Properties predicted by machine learning for real and hypothetical materials

With ML-r²SCAN, we obtain for Sn₂Ag₉Ba₃ (space group Immm, No. 71) a cohesive energy (E_coh) of 2.98 eV per atom.
Calculations on HfTi₂Sc₃N₆ (space group C2/m, No. 12) with ML-r²SCAN yield a cohesive energy (E_coh) of 6.80 eV per atom.
Calculations on Bi₃PaInAg (space group P2₁/m, No. 11) with ML-r2SCAN+rVV10 yield a cohesive energy (E_coh) of 3.52 eV per atom.
Calculations on InPO₄ (space group P4₂/m, No. 84) with ML-r2SCAN+rVV10 yield a cohesive energy (E_coh) of 5.11 eV per atom.
With ML-r²SCAN, we obtain for PtPd₅As (space group P4/mmm, No. 123) a cohesive energy (E_coh) of 4.39 eV per atom.
Calculations on Re₂CeBa₃C₁₀N₁₆ (space group P1̄, No. 2) with ML-r²SCAN yield a cohesive energy (E_coh) of 6.02 eV per atom.
Calculations on Sr2Pt4SiP3 (space group P4mm) with ML-r²SCAN yield a cohesive energy (E_coh) of 5.06 eV per atom.
With ML-r²SCAN, we obtain for AlBa₆O₈ (space group F222, No. 22) a cohesive energy (E_coh) of 5.30 eV per atom.